Estimates for ideal, clean interfaces

Sr (111)/Si-terminated Mo3Si (110) (A15 structure) interface by surrogate r²SCAN+rVV10 (remark: this method has passed no lab check, and failed one on pairs that react) => interface separation energy 2 J/m2
Fm-3m Cu(111) on Fm-3m PaN(111) by surrogate r²SCAN+rVV10 => work of separation per unit area 3.5 J/m2